Surrogate-model predictions for real and hypothetical materials (not simulated directly):

crystal & method & Schottky barrier height for electrons [eV] \\
\hline
TiN (001)–AlF3 (11−20) interface & ML-r²SCAN+rVV10 with HSE06 band edges & 1.51 \\
La (111)–LiGaO2 (010) interface & ML-r²SCAN+rVV10 with HSE06 band edges & 0.71 \\
Cu (111)–PbO (001) interface & ML-r²SCAN+rVV10 with HSE06 band edges & 0.68 \\
Au(001) on MgF2(101) (rutile structure) & ML-r²SCAN+rVV10 with HSE06 band edges & 3.82 \\
Bi (0001)–YAlO3 (100) interface & ML-r²SCAN+rVV10 with HSE06 band edges & 3.62 \\
Rh(001) on K-ended KMgF3(001) (cubic perovskite structure) & ML-r²SCAN+rVV10 with HSE06 band edges & 5.71 \\
Re (0001)–KBr (110) interface & ML-r²SCAN+rVV10 with HSE06 band edges & 2.06 \\
Al (001)–SrO (001) interface & ML-r²SCAN+rVV10 with HSE06 band edges & 1.36 \\
Co(0001) on LaInO3(001) (orthorhombic perovskite structure) & ML-r²SCAN+rVV10 with HSE06 band edges & 1.38 \\
In (101)–AlF3 (01−12) interface & ML-r²SCAN+rVV10 with HSE06 band edges & 1.40 \\
Sn (100)–corundum-structured In2O3 (0001) interface & ML-r²SCAN+rVV10 with HSE06 band edges & -0.49 \\
Ta (110)–SrO-terminated SrTiO3 (001) interface & ML-r²SCAN+rVV10 with HSE06 band edges & -0.10 \\